V8Co2Te8Pd27(101) surface (space group P2/m, No. 10)
functional: ML-RPBE
RPBE ΔE_ads(*H): -0.3 eV